Task: estimate the ML-DFT (r2SCAN) result for Ir4Pd5 [I4/mmm, tetragonal].
Answer: volume 14.5 Å³ per atom